Values estimated by a neural network for real and hypothetical materials (not simulated directly):

When the (100) surface plane of orthorhombic gadolinium cuprate [#64] (from the bulk band edges) is calculated with ML-DFT-HSE06, the VBM depth below vacuum is 7.00 eV.
When the (001) surface plane of orthorhombic ordered Rb0.375Na0.125Li0.5Br0.5Cl0.5 [#58] (from the bulk band edges) is calculated with ML-DFT-HSE06, the VBM depth below vacuum is 6.86 eV.
When the (110) surface of Mg4As6N12S [I-43m] (from the bulk band edges) is calculated with ML-DFT-r2SCAN, the VBM depth below vacuum is 6.87 eV.
We ran ML-DFT-HSE06 on the (110) surface plane of monoclinic RhBiS [#14] (from the bulk band edges) and found that its VBM depth below vacuum is 4.90 eV.
We ran ML-DFT-HSE06 on the (010) surface plane of monoclinic TiCaLi21Rb7S17 [#12] (from the bulk band edges) and found that its VBM depth below vacuum is 4.77 eV.
When the (001) surface plane of triclinic TiGdRbO4 [#1] (from the bulk band edges) is calculated with ML-DFT-HSE06, the VBM depth below vacuum is 4.33 eV.
We ran ML-r²SCAN+rVV10 on the (010) surface plane of orthorhombic AlCuBa4Sb4 [#23] (from the bulk band edges) and found that its VBM depth below vacuum is 2.93 eV.
We ran ML-DFT-r2SCAN on the (0001) surface plane of trigonal Mg5SrAs4 [#164] (from the bulk band edges) and found that its VBM depth below vacuum is 3.89 eV.
We ran ML-DFT-r2SCAN on the (0001) surface of Zn8Al7SbAs8S8 [R3m] (from the bulk band edges) and found that its VBM depth below vacuum is 4.55 eV.
When the (100) surface plane of cubic HfRu2Si [#225] (from the bulk band edges) is calculated with ML-DFT-r2SCAN, the VBM depth below vacuum is 3.04 eV.
When the (001) surface plane of orthorhombic LaSbS3 [#62] (from the bulk band edges) is calculated with ML-DFT-r2SCAN, the VBM depth below vacuum is 5.58 eV.
When the (001) surface of La3B3P3N11 [P21/c] (from the bulk band edges) is calculated with ML-DFT-r2SCAN, the VBM depth below vacuum is 5.15 eV.